ML-r2SCAN with HSE06 band edges gives Pd3Pb deposited on Si(001), with Be segregated at the interface (remark: this method failed a lab check) an n-type Schottky barrier of 0.6 eV.